Estimated by a model fitted to DFT

1. CrB4 (001) covered by PrPt2 (111): ML-r2SCAN+rVV10 work of separation 3.7 J/m²
2. P63/mmc Ti3AlC2(0001) on R-3m RbTbSe2(0001): ML-r2SCAN+rVV10 (remark: this method failed a lab check: work of separation) work of separation 0.5 J/m²
3. P63/mmc MnSb(10-11) on P6/mmm YCu5(10-10): ML-r2SCAN+rVV10 work of separation 2.5 J/m²
4. Te2O5 (001) covered by monoclinic MoO2 (10-1): ML-r2SCAN+rVV10 (remark: this method failed a lab check: work of separation) work of separation 1.5 J/m²